# Approximate values from a learned model for materials that may not exist (not simulated directly)

With ML-r²SCAN, we obtain for CoIr₂La₃NSr₃ [Pm] a bare conduction-electron plasma energy Ep of 1.7 eV. Calculations on Al₆CuLa₂Rh [R3̄m] with ML-r²SCAN yield a bare conduction-electron plasma energy Ep of 3.0 eV. With ML-r²SCAN, we obtain for Y3Mg3Al8 [C2/m] a bare conduction-electron plasma energy Ep of 3.4 eV. Calculations on CuIn₇Sr₂ [P4̄m2] with ML-r²SCAN yield a bare conduction-electron plasma energy Ep of 4.4 eV. With ML-r²SCAN+rVV10, we obtain for MnNi₃Sr₃Ti [Cmcm] a bare conduction-electron plasma energy Ep of 2.3 eV. Calculations on Bi₃GaPSn₃ [P6₃/mmc] with ML-r²SCAN yield a bare conduction-electron plasma energy Ep of 4.7 eV. Calculations on PdSc₂Si [Fm3̄m] with ML-r²SCAN yield a bare conduction-electron plasma energy Ep of 4.2 eV. Calculations on AgCaMgTh [Cmmm] with ML-r²SCAN yield a bare conduction-electron plasma energy Ep of 3.3 eV. Calculations on CaGa [P63/mmc] with ML-r²SCAN yield a bare conduction-electron plasma energy Ep of 3.2 eV. With ML-r²SCAN, we obtain for Au₄P₂Sr₃ [C2/m] a bare conduction-electron plasma energy Ep of 3.6 eV. With ML-r²SCAN, we obtain for Ba₇Ga₄LaPd₄Sn₄ [I4̄m2] a bare conduction-electron plasma energy Ep of 2.0 eV. With ML-r²SCAN, we obtain for Ba₂Cu₃Sb₄Zn [P4̄m2] a bare conduction-electron plasma energy Ep of 4.3 eV. With ML-r²SCAN, we obtain for Ta5W4Ni [P4/mmm] a bare conduction-electron plasma energy Ep of 5.0 eV. Calculations on Cu₆Gd₂Ni₆ScY₂ [P6/mmm] with ML-r²SCAN yield a bare conduction-electron plasma energy Ep of 3.7 eV. With ML-r²SCAN, we obtain for Al₄Ir₂Li [R3̄m] a bare conduction-electron plasma energy Ep of 5.6 eV. With ML-r²SCAN, we obtain for Fe₂NbNi₃ [P6/mmm] a bare conduction-electron plasma energy Ep of 3.7 eV. With ML-r²SCAN, we obtain for Co₈Mn₂Sc₆Sn₅ [P3̄m1] a bare conduction-electron plasma energy Ep of 2.0 eV. Calculations on Cu₄ScSe [F4̄3m] with ML-r²SCAN yield a bare conduction-electron plasma energy Ep of 3.9 eV. With ML-r²SCAN, we obtain for Pd₄SnTa [C2/m] a bare conduction-electron plasma energy Ep of 4.3 eV. With ML-r²SCAN, we obtain for Mg₂Sr₂Zn₃ [C2/m] a bare conduction-electron plasma energy Ep of 4.2 eV. With ML-r²SCAN+rVV10, we obtain for HfTaTe₄ [P2/m] a bare conduction-electron plasma energy Ep of 3.6 eV. Calculations on Ca3GaAu4 [Im-3m] with ML-r²SCAN yield a bare conduction-electron plasma energy Ep of 5.5 eV. Calculations on HfZrTi3Zn2N [P-6m2] with ML-r²SCAN yield a bare conduction-electron plasma energy Ep of 2.5 eV. With ML-r²SCAN, we obtain for OAuAl3 [I4mm] a bare conduction-electron plasma energy Ep of 4.9 eV. Calculations on Al₃Mn₃TiV₁₂ [Pmmm] with ML-r²SCAN yield a bare conduction-electron plasma energy Ep of 2.3 eV. Calculations on Ca₂GaP₃Pd₄ [P4̄m2] with ML-r²SCAN yield a bare conduction-electron plasma energy Ep of 4.6 eV. With ML-r²SCAN, we obtain for Cu₅VZn₄ [P4/mmm] a bare conduction-electron plasma energy Ep of 6.2 eV. With ML-r²SCAN, we obtain for Ga₃Ni₂W [P4/mmm] a bare conduction-electron plasma energy Ep of 4.9 eV. With ML-r²SCAN, we obtain for CuSiTm [P6₃/mmc] a bare conduction-electron plasma energy Ep of 3.1 eV. With ML-r²SCAN, we obtain for Ir₂Nb₅Zr [P3̄m1] a bare conduction-electron plasma energy Ep of 4.3 eV. Calculations on ordered SrSb₂.₆₂₅As₀.₃₇₅Pt₅ [Cmcm] with ML-r²SCAN yield a bare conduction-electron plasma energy Ep of 2.7 eV. With ML-r²SCAN, we obtain for Al₄Ga₂LaTaZr₅ [P4/mmm] a bare conduction-electron plasma energy Ep of 3.0 eV.